crystal  space group  theory  remark  minimum phonon thermal conductivity [W/mK]
CaSc3Al9Ge4O27  P-3  ML-DFT (r2SCAN)  -  2.33
Mg₁₄ScAs  #123  ML-DFT (r2SCAN)  probably metallic, and in good metals electrons carry most of the heat  0.808
LiAlGe  P4/nmm  ML-DFT (r2SCAN)  probably metallic, and in good metals electrons carry most of the heat  1.07
KLiCdH₄  #173  ML-DFT (r2SCAN)  -  0.689
Sr₄Th₃Co₂Mo₆O₂₅  #15  ML-r²SCAN+U  -  1.32
Sr₄Bi₂O₇  #193  ML-r²SCAN+U  -  0.617
Zn2AlGaO5  P4mm  ML-DFT (r2SCAN)  -  1.58
BaCa2Zn3  P4/mmm  ML-DFT (r2SCAN)  probably metallic, and in good metals electrons carry most of the heat  0.484
Mg₃Ce₃Pt₄  #38  ML-DFT (r2SCAN)  probably metallic, and in good metals electrons carry most of the heat  0.503
Y4PdSe2S  P2/m  ML-DFT (r2SCAN)  probably metallic, and in good metals electrons carry most of the heat  0.682
Er₅Si₂Te₂  #64  ML-DFT (r2SCAN)  probably metallic, and in good metals electrons carry most of the heat  0.532
Sr₂Pd₃CuP₄  #115  ML-DFT (r2SCAN)  probably metallic, and in good metals electrons carry most of the heat  0.83